CuPd(110) on Na2O(111) (antifluorite structure) by ML-r2SCAN+rVV10 with HSE06 band edges → electron barrier 2.54 eV
BiAs<sub>2</sub>PO<sub>6</sub> (#2), (11-1) facet by ML-r2SCAN+rVV10 → ionization energy 6.18 eV
1L ZrSe<sub>2</sub>/TaSe<sub>2</sub> interface by ML-r2SCAN+rVV10 → unrelaxed work of separation 0.26 J/m²
calcium gallium sulfide (CaGa<sub>2</sub>S<sub>4</sub>) (#70), antisite Ca on the Ga sublattice (Ca<sub>Ga</sub>) by ML-r2SCAN+rVV10 with HSE06 band edges (remark: further charges may be stable) → transition level above valence band (0/-1) 0.98 eV